# Learned estimates of DFT results (not simulated directly)

When HfSr4Zn3 (Pmm2, #25) is calculated with ML-r2SCAN meta-GGA, the reflectivity at 650 nm is 58.4 %.